Surrogate-model predictions

- Pa-3 PdAs2(110)/P6_3/mmc Pt2B(10-10) junction: surrogate r2SCAN+rVV10 W_sep 2 J/m2
- I4_1/amd YSi2(001)/Pnma Sr2Sn(001) junction: surrogate r2SCAN+rVV10 (remark: this method failed a lab check: work of separation) W_sep 1.2 J/m2
- P6_3/mmc K3Bi(0001)/P6_322 CaTa4O11(11-20) junction: surrogate r2SCAN+rVV10 W_sep 1.2 J/m2
- Pnma BaBr2(001)/C2/c SnNb2O6(001) junction: surrogate r2SCAN+rVV10 W_sep 0.6 J/m2
- P-62m Pt2Ge(10-10) on Pm-3m YAg(110): surrogate r2SCAN+rVV10 W_sep 3.5 J/m2
- Pm-3m Pd3Sn(111)/Im-3m Cr(100) junction: surrogate r2SCAN+rVV10 W_sep 3.1 J/m2
- P6_322 Ni3N(0001)/Fd-3m LuRh2(111) junction: surrogate r2SCAN+rVV10 W_sep 4.3 J/m2
- Fd-3m LiGa(111)/P-6m2 MoC(11-20) junction: surrogate r2SCAN+rVV10 W_sep 2.3 J/m2
- I4_1/amd Mo2N(101)/P-4m2 InGaSb2(001) [zincblende (100)] junction: surrogate r2SCAN+rVV10 (remark: this method failed a lab check: work of separation) W_sep 3.1 J/m2
- Rh(001) on TiSi(110) (FeB structure): surrogate r2SCAN+rVV10 (remark: this method has passed no lab check, and failed one on pairs that react) W_sep 4.8 J/m2
- Fd-3m LuRh2(100)/I4/mmm CaO2(001) junction: surrogate r2SCAN+rVV10 (remark: this method failed a lab check: work of separation) W_sep 3.9 J/m2
- R-3c Ba3W2O9(01-12)/Imma NiFe2O4(100) [spinel (110)] junction: surrogate r2SCAN+rVV10 W_sep 0.7 J/m2